Task: estimate the ML-DFT-r2SCAN result for the (0001) surface plane of rhombohedral KInF₆ [R3̄] (from the bulk band edges).
Answer: E_vac − E_VBM 9.7 eV

Q: What does ML-DFT-r2SCAN give for the (100) surface of RaAg2O2 [I41/amd] (from the bulk band edges)?
A: The E_vac − E_VBM is 4.0 eV.

Q: What does ML-DFT-r2SCAN give for the (11-23) surface of In2TeSe [R3m] (from the bulk band edges)?
A: The E_vac − E_VBM is 5.0 eV.

Q: What does ML-DFT-HSE06 give for the (112̄6) surface plane of rhombohedral Ga₂SeS₂ [R3̄] (from the bulk band edges)?
A: The E_vac − E_VBM is 6.6 eV.

Task: estimate the ML-DFT-r2SCAN result for the (101̄) surface plane of monoclinic RaLaBS₄ [P2₁/m] (from the bulk band edges).
Answer: E_vac − E_VBM 4.6 eV

Q: What does ML-r²SCAN+rVV10 give for the (111) surface of S9H7BrCuN3O2 [P-1] (from the bulk band edges)?
A: The E_vac − E_VBM is 5.4 eV.

Task: estimate the ML-r²SCAN+U result for the (511̄) surface plane of crednerite CuMnO₂ (from the bulk band edges).
Answer: E_vac − E_VBM 5.0 eV

Task: estimate the ML-r²SCAN+U result for the (130) surface of MnWSb2O8 [Cmmm] (from the bulk band edges).
Answer: E_vac − E_VBM 5.4 eV

Task: estimate the ML-r²SCAN+rVV10 result for the (102) surface plane of orthorhombic SbPS₃ [Pnma] (from the bulk band edges).
Answer: E_vac − E_VBM 5.6 eV

Q: What does ML-DFT-HSE06 give for the (112̄0) surface plane of rhombohedral NaSr₃NbSe₄S₂ [R3̄c] (from the bulk band edges)?
A: The E_vac − E_VBM is 4.4 eV.

Q: What does ML-DFT-r2SCAN give for the (110) surface of BeZnP4 [P43] (from the bulk band edges)?
A: The E_vac − E_VBM is 5.5 eV.

Task: estimate the ML-DFT-HSE06 result for the (101) surface of Mg3CdZn2As4 [P42mc] (from the bulk band edges).
Answer: E_vac − E_VBM 4.4 eV